crystal & space group & method & hole mass (in the ab plane) [m_e] \\
\hline
RaTi(PO$_{4}$)$_{2}$ & P$\bar{3}$m1 & ML-r²SCAN & 2.6 \\
Sr2ZnTe3O12 & R-3m & ML-r²SCAN & 4 \\
SrEuCu$_{2}$Se$_{2}$F$_{2}$ & P4mm & ML-r²SCAN & 22 \\
LaBi$_{3}$Cl$_{12}$ & R$\bar{3}$c & ML-r²SCAN & 5 \\
NiGe$_{2}$Ti$_{3}$(NO$_{4}$)$_{6}$ & R3 & ML-r2SCAN+U & 14 \\
SrCo2(PO4)2 & R-3 & ML-r2SCAN+U & 7 \\
SnSiAs$_{2}$ & I$\bar{4}$2d & ML-r2SCAN+rVV10 & 0.4 \\
Ba$_{3}$YbRhO$_{6}$ & R$\bar{3}$c & ML-r²SCAN & 8 \\
Ba$_{8}$Bi$_{15}$NbO$_{48}$ & P312 & ML-r²SCAN & 11 \\
tetragonal LiTlPdF₆ & P4₂nm & ML-r²SCAN & 12 \\
K$_{2}$BaWF$_{8}$ & I$\bar{4}$m2 & ML-r²SCAN & 18 \\
Ba$_{2}$PAt & R$\bar{3}$m & ML-r2SCAN+rVV10 & 4 \\
W$_{3}$O$_{4}$S$_{2}$ & P3m1 & ML-r2SCAN+rVV10 & 0.7 \\
Cs2RbTaTe4 & I-42m & ML-r2SCAN+rVV10 & 1.0 \\
Li$_{2}$PoCl$_{6}$ & P$\bar{3}$1m & ML-r2SCAN+rVV10 & 4 \\
MgCdGe$_{2}$As$_{4}$ & I$\bar{4}$ & ML-r²SCAN & 0.4 \\
PbMnF$_{4}$ & I4/mcm & ML-r2SCAN+U & 9 \\
BeInAsTe & P3m1 & ML-r2SCAN+rVV10 & 0.3 \\
LaH$_{3}$ & P6$_{3}$cm & ML-r²SCAN & 0.5 \\
KLiAgPS$_{4}$ & I$\bar{4}$ & ML-r²SCAN & 1.1 \\
Ru$_{3}$Se$_{4}$S$_{2}$ & P3m1 & ML-r2SCAN+rVV10 & 1.4 \\
Zn$_{2}$TiSnO$_{6}$ & R3 & ML-r²SCAN & 2.8 \\
Si$_{3}$GeTe$_{4}$ & R3m & ML-r2SCAN+rVV10 & 0.15 \\
Li$_{2}$SrCu$_{2}$N$_{2}$ & I4$_{1}$/amd & ML-r²SCAN & 0.9 \\
InIrO$_{3}$ & P6$_{3}$/mmc & ML-r²SCAN & 2.8 \\
Cs6Ba3Y3ScBr24 & P4/nmm & ML-r2SCAN+rVV10 & 2.6 \\
AcAu3F12 & R-3c & ML-r²SCAN & 13 \\
Sr$_{7}$Zr(AlO$_{3}$)$_{6}$ & R$\bar{3}$ & ML-r²SCAN & 14 \\
KSrY(BO$_{3}$)$_{2}$ & R3m & ML-r²SCAN & 1.1 \\
Sr$_{7}$Mn$_{6}$F$_{31}$ & R3 & ML-r²SCAN & 33 \\
FeNbZrO$_{6}$ & P4$_{2}$nm & ML-r2SCAN+U & 1.8 \\
K2LiAlBr6 & P-3m1 & ML-r2SCAN+rVV10 & 1.4 \\